Every entry in this file is a machine-learned estimate of what the listed functional would return, not a calculated or measured result. Some random noise has been added.

Checked the ML-predicted r2SCAN meta-GGA interfacial work of separation (both surfaces relaxed, impurity retained by the one that binds it more strongly) for the Fe (110)/La-terminated La2SiO5 (010) (X1 oxyorthosilicate type) stack with 6.5 atoms/nm² of Cl between the layers (remark: not checked against measurements) and got 0.40 J/m2.
For the Pb (111)/AlF3 (01-12) (rhombohedral trifluoride type) junction incorporating an amount of Ti equivalent to 0.56 ML (remark: this method failed a lab check: a work of adhesion's change between two substrates), the relaxed separation energy per unit area at the ML-predicted r2SCAN+rVV10 level of theory is about 0.2 J/m2.
The entry for Ag (111) on ZrO2 (-111) (baddeleyite structure) with 3.8e14 atoms/cm² of O between them (remark: this method failed a lab check: a work of adhesion's change between two substrates) records the ML-predicted r2SCAN+rVV10 work of adhesion (energy per area to part the interface into relaxed surfaces, leaving the impurity where the energy is lower) as about 1.23 J/m2.
Within the ML-predicted r2SCAN meta-GGA approximation, the work of separation after relaxation for Fe (110) in contact with NiGe (011) (MnP type) across an interface containing F at a coverage of 1/4 ML (remark: not checked against measurements) takes the value 1.8 J/m2.
For Ag (111) bonded to Si-terminated V3Si (111) (A15 type) with an amount of Mn equivalent to 2/3 ML in between (remark: this method has passed no lab check, and failed one on pairs that react), the ML-predicted r2SCAN+rVV10 work of separation after relaxation is 2.18 J/m2.
For a system consisting of Ru (0001) deposited over 5.0e14 atoms/cm² of Cl on B-terminated HfB2 (0001) (aluminium diboride type) (remark: this method has passed no lab check, and failed one on pairs that react), the ML-predicted r2SCAN+rVV10 relaxed work of separation (impurity left on the energetically preferred surface) is 0.5 J/m2.
The relaxed work of separation (impurity left on the energetically preferred surface) obtained with ML-predicted r2SCAN+rVV10 for Sr (001) deposited over S impurities at 2.6e14 cm⁻² on SnO (001) (litharge type) (remark: this method failed a lab check: a work of adhesion's change between two substrates) is 0.5 J/m2.
ML-predicted r2SCAN+rVV10 | a film of Au (111) on Ti-terminated TiB2 (0001) (aluminium diboride type) with Cl at a dose of 7.2e14 cm^-2 at the interface (remark: this method has passed no lab check, and failed one on pairs that react) | work of separation after relaxation | 0.80 J/m2
The ML-predicted r2SCAN+rVV10 functional places the relaxed separation energy per unit area for the La (111)/TaB (111) (CrB type) interface after the addition of 11.8 atoms/nm² of N (remark: this method has passed no lab check, and failed one on pairs that react) at about 2.7 J/m2.
If ML-predicted r2SCAN meta-GGA is used for the Tl (0001)/Li2SiO3 (100) (lithium metasilicate type) boundary decorated with 4.0 B atoms per square nanometre (remark: not checked against measurements), the resulting relaxed interfacial work of separation is 0.37 J/m2.
ML-predicted r2SCAN meta-GGA puts the relaxed separation work for the Ag (001)/GeO2 (100) (rutile structure) junction incorporating 2/3 ML of H (remark: not checked against measurements) at about 0.0 J/m2.
Estimated relaxed work of separation (impurity left on the energetically preferred surface) for Ta (110) bonded to HfC (001) (rock salt type) with N at 0.57 monolayer coverage in between (remark: not checked against measurements) (ML-predicted r2SCAN meta-GGA): about 1.8 J/m2.
With exchange and correlation described by ML-predicted r2SCAN+rVV10, the interfacial work of separation (both surfaces relaxed, impurity retained by the one that binds it more strongly) for an interface holding Mg at 1/2 monolayer coverage between Rh (111) and BeAl2O4 (100) (olivine type) (remark: this method failed a lab check: a work of adhesion's change between two substrates) is 2.78 J/m2.
For a system consisting of Nb (110) on Ta2B (101) (CuAl2 type) with 11.5 atoms/nm² of Zr trapped beneath the film (remark: not checked against measurements), the ML-predicted r2SCAN meta-GGA work of separation is about 3.1 J/m2.
